* U$_2$Nb$_7$CuNi$_2$ (I4/mmm): ML-DFT-r2SCAN reflectance at 650 nm 65 %
* Ti$_4$CrC$_5$ (R$\bar{3}$m): ML-DFT-r2SCAN reflectance at 650 nm 48 %
* Rb$_{15}$Pd$_4$ (I$\bar{4}$3d): ML-DFT-r2SCAN reflectance at 650 nm 45 %
* Zr2Ta3Si4 (Pnma): ML-DFT-r2SCAN reflectance at 650 nm 52 %
* Mg$_3$ZnAl (C2/m): ML-DFT-r2SCAN reflectance at 650 nm 81 %
* In$_2$Ag$_2$Ge$_4$Sb$_2$Au$_5$ (I4mm): ML-DFT-r2SCAN reflectance at 650 nm 71 %
* La$_3$BiBr$_3$ (I4$_1$32): ML-r2SCAN+rVV10 reflectance at 650 nm 20 %
* Ba$_2$MgAuSb$_2$ (P$\bar{6}$m2): ML-r2SCAN+rVV10 reflectance at 650 nm 39 %